# Predictions of a model fitted to DFT (not simulated directly)

We ran ML-r2SCAN+rVV10 with HSE06 band edges on a film of WN(10$\bar{1}$0) [P$\bar{6}$m2] on GaAs(110) [F$\bar{4}$3m] (remark: this method failed a lab check) and found that its n-SBH is 0.70 eV.
We ran ML-r2SCAN+rVV10 with HSE06 band edges on a film of Ta$_{2}$AlC(0001) [P6$_{3}$/mmc] on MgSiN$_{2}$(100) [Pna2$_{1}$] (remark: this method failed a lab check) and found that its n-SBH is 2.51 eV.
We ran ML-r2SCAN+rVV10 with HSE06 band edges on a film of ScAl$_{3}$(100) [Pm$\bar{3}$m] on Zr$_{3}$GeO$_{8}$(101) [I$\bar{4}$2m] (remark: this method failed a lab check) and found that its n-SBH is 1.15 eV.
We ran ML-r2SCAN+rVV10 with HSE06 band edges on Pmmn Ag3Sn(001) on Pn-3m SiC2N4(100), fit 3 (remark: this method failed a lab check) and found that its n-SBH is 3.42 eV.
When a film of C(0001) [P6$_{3}$/mmc] on KHoS$_{2}$(0001) [R$\bar{3}$m] is calculated with ML-r2SCAN+rVV10 with HSE06 band edges (remark: this method failed a lab check; 4f levels left out), the n-SBH is 3.02 eV.
We ran ML-r2SCAN+rVV10 with HSE06 band edges on a film of MoSi$_{2}$(110) [I4/mmm] on ZrSe$_{2}$(0001) [P$\bar{3}$m1] (remark: this method failed a lab check) and found that its n-SBH is 0.16 eV.
When a film of Ta$_{2}$C(01$\bar{1}$1) [P$\bar{3}$m1] on GaP(100) [F$\bar{4}$3m] is calculated with ML-r2SCAN+rVV10 with HSE06 band edges (remark: this method failed a lab check), the n-SBH is 1.38 eV.
When P63/mmc AlTi4N3(0001) on P21/c ZrO2(110) is calculated with ML-r2SCAN+rVV10 with HSE06 band edges (remark: this method failed a lab check), the n-SBH is 0.71 eV.
We ran ML-r2SCAN+rVV10 with HSE06 band edges on a film of Cu$_{3}$Sn(100) [Pmmn] on KMgH$_{3}$(100) [Pm$\bar{3}$m] (remark: this method failed a lab check) and found that its n-SBH is 1.44 eV.
We ran ML-r2SCAN+rVV10 with HSE06 band edges on Cmcm LaRh(001) on Cmce BaB2Se6(001) (remark: this method failed a lab check) and found that its n-SBH is 0.95 eV.
We ran ML-r2SCAN+rVV10 with HSE06 band edges on a cubic TaN(100)/RbLaS2(10-14) Schottky contact (remark: this method failed a lab check) and found that its n-SBH is 0.50 eV.
We ran ML-r2SCAN+rVV10 with HSE06 band edges on Pnma TiSi(001) on P21/c ZnAs2(100) (remark: this method failed a lab check) and found that its n-SBH is 0.50 eV.
When Fd-3m TiW(110) [bcc (110)] on Ia-3 Y2O3(110) is calculated with ML-r2SCAN+rVV10 with HSE06 band edges (remark: this method failed a lab check), the n-SBH is 1.16 eV.
When a film of CuS(0001) [P6$_{3}$/mmc] on AgYTe$_{2}$(001) [P$\bar{4}$2$_{1}$m] is calculated with ML-r2SCAN+rVV10 with HSE06 band edges (remark: this method failed a lab check), the n-SBH is 0.50 eV.
We ran ML-r2SCAN+rVV10 with HSE06 band edges on a film of Ni$_{3}$Se$_{2}$(10$\bar{1}$1) [R32] on BeS(111)B [F$\bar{4}$3m], fit 2 (remark: this method failed a lab check) and found that its n-SBH is 2.35 eV.
When a film of Ta$_{2}$Ni(101) [I4/mcm] on Ba$_{2}$PbO$_{4}$(001) [I4/mmm] is calculated with ML-r2SCAN+rVV10 with HSE06 band edges (remark: this method failed a lab check), the n-SBH is -0.34 eV.